# Estimates from a network trained on simulations for possibly hypothetical materials

ML-HSE predicts that CeTh₆HfO₁₆ in F4̄3m has an estimated bandgap of 3.5 eV.
ML-GW (G0W0@HSE06) gives NaZr₂N₃ in C2/m an estimated bandgap of 2.5 eV.
ML-HSE06+D3 gives AlGeB in R3̄m an estimated bandgap of 0.0 eV.
ML-G0W0 with spin-orbit coupling predicts that MgGa₂SnP₄ in I4̄2m has an estimated bandgap of 2.2 eV.
ML-HSE gives Na2V3Se5S5 in Imma an estimated bandgap of 0.7 eV.
ML-HSE gives C10H9BrAsNS in P-1 an estimated bandgap of 3.3 eV.
ML-HSE predicts that Al₆In₁₀Sb₉P₇ in P2₁/m has an estimated bandgap of 1.0 eV.
ML-HSE predicts that CeTe(PO₄)₂ in C2/m has an estimated bandgap of 1.2 eV.